formula  space group  method  refractive index n (λ = 589 nm)
NaLiSc2Te4  P2/m  ML-r2SCAN shifted to the HSE06 gap with spin–orbit coupling  3.6
SrHf4(PO4)6  R-3  ML-r2SCAN shifted to the HSE06 gap  1.7
In2Te2Se  I-43m, no. 217  an ML model of an independent-particle absorption spectrum (r2SCAN, shifted to HSE06's gap)  3.2
BaBi4Ti4O15  I4/mmm  an ML model of an independent-particle absorption spectrum (r2SCAN, shifted to HSE06's gap)  2.5
Fr2Sn(IO3)6  R-3, no. 148  ML-r2SCAN shifted to the HSE06 gap  2.0
CaCoCr4O8  I-4m2  ML-r2SCAN+U shifted to the HSE06 gap  2.1
Na16Mn3ZnBi2Br6  P-1, no. 2  ML-r2SCAN+rVV10 shifted to the HSE06 gap  2.7
Ba3GeO4  P-4, no. 81  ML-r2SCAN shifted to the HSE06 gap  2.1
C22H34Cl2Ni2O20  P-1, no. 2  ML-r2SCAN+rVV10 shifted to the HSE06 gap  1.7
Rb2CdI2Cl2  Ama2, no. 40  ML-r2SCAN+rVV10 shifted to the HSE06 gap  1.8
Sr2Sc2O5  Ima2, no. 46  ML-r2SCAN shifted to the HSE06 gap  1.9
CsLi3CaPd3F12  Immm  ML-r2SCAN shifted to the HSE06 gap  1.6
Rb3SbTe2O8  P2_1/c, no. 14  ML-r2SCAN shifted to the HSE06 gap  1.9
Bi2RhO4Cl  C2/m  ML-r2SCAN+rVV10 shifted to the HSE06 gap  2.7
Li2CdGeTeSe3  Cm, no. 8  ML-r2SCAN+rVV10 shifted to the HSE06 gap  2.8
BiMg2ScO6  R3, no. 146  ML-r2SCAN shifted to the HSE06 gap  2.1